Estimated by a model fitted to DFT

According to estimated r2SCAN+rVV10, hexagonal SrIn2P2(0001) on a tetragonal CuInSe2(101) substrate has a work of separation of 1.3 J/m².
At the estimated r2SCAN+rVV10 level, CuPd(110) on Al-ended Ti2AlC(0001) (211 MAX structure) (remark: this method has passed no lab check, and failed one on pairs that react) shows a work of separation of 4 J/m².
At the estimated r2SCAN+rVV10 level, Rh(001)/RhSi(110) (remark: this method has passed no lab check, and failed one on pairs that react) shows a work of separation of 4.35 J/m².
According to estimated r2SCAN+rVV10, P63/mmc Ti3SiC2(10-12) on I-42m Ag2BaGeS4(110) (remark: this method failed a lab check: work of separation) has a work of separation of 1.58 J/m².
At the estimated r2SCAN+rVV10 level, fcc Pd(111) on an orthorhombic Cu2SnTe3(010) substrate shows a work of separation of 1.89 J/m².
According to estimated r2SCAN+rVV10, hexagonal ZrB2(10-11) on a hexagonal Ti(10-10) substrate has a work of separation of 4.29 J/m².
At the estimated r2SCAN+rVV10 level, Ce(001) on Ni2Si(100) (Co2Si structure) (remark: this method has passed no lab check, and failed one on pairs that react) shows a work of separation of 3.44 J/m².
According to estimated r2SCAN+rVV10, tetragonal Cs2HgO2(001) on a cubic HfPdSn(100) substrate has a work of separation of 0.76 J/m².